Output of a DFT surrogate for known or invented materials.

## orthorhombic SrLa2Ag15As9 (Cmcm, no. 63)
ML-r²SCAN results
absorptive part of the interband relative permittivity at 2 eV: 15

## hexagonal Y21ZrNbIn37Re7 (P-62m, no. 189)
ML-r²SCAN results
absorptive part of the interband relative permittivity at 2 eV: 23

## tetragonal Ba3Be3AlV2Cu2Pd (P4mm, no. 99)
ML-r²SCAN results
absorptive part of the interband relative permittivity at 2 eV: 14

## trigonal Cs3In2HgCl9 (P-3m1, no. 164)
ML-r²SCAN+rVV10 results
absorptive part of the interband relative permittivity at 2 eV: 0.59

## orthorhombic Mg15Zr3Fe2Pd4 (Pmmn, no. 59)
ML-r²SCAN results
absorptive part of the interband relative permittivity at 2 eV: 19

## orthorhombic ZrTl3Cu6Tc3 (Cmcm, no. 63)
ML-r²SCAN results
absorptive part of the interband relative permittivity at 2 eV: 27

## La2Ni2Cu3 (C2/m)
ML-r²SCAN results
absorptive part of the interband relative permittivity at 2 eV: 20

## triclinic Ca4LaBe4ZnAg (P1, no. 1)
ML-r²SCAN results
absorptive part of the interband relative permittivity at 2 eV: 10

## tetragonal HoRu2Ge2 (I4/mmm, no. 139)
ML-r²SCAN results
absorptive part of the interband relative permittivity at 2 eV: 15

## tetragonal Mg2ZrAs3 (P4/mmm, no. 123)
ML-r²SCAN results
absorptive part of the interband relative permittivity at 2 eV: 10

## monoclinic NdVNi4B5 (C2/m, no. 12)
ML-r²SCAN results
absorptive part of the interband relative permittivity at 2 eV: 21

## tetragonal Mg2Y2CuAgAu2 (P-4m2, no. 115)
ML-r²SCAN results
absorptive part of the interband relative permittivity at 2 eV: 5.4

## Sr3La2Al5Zn10Pd20 (R-3m)
ML-r²SCAN results
absorptive part of the interband relative permittivity at 2 eV: 12

## hexagonal SmIrAs (P-62m, no. 189)
ML-r²SCAN results
absorptive part of the interband relative permittivity at 2 eV: 17

## hexagonal Y2Ga5CoSi4 (P6/mmm, no. 191)
ML-r²SCAN results
absorptive part of the interband relative permittivity at 2 eV: 27

## tetragonal Sr7YSn16Pt4Au12 (P-4m2, no. 115)
ML-r²SCAN results
absorptive part of the interband relative permittivity at 2 eV: 13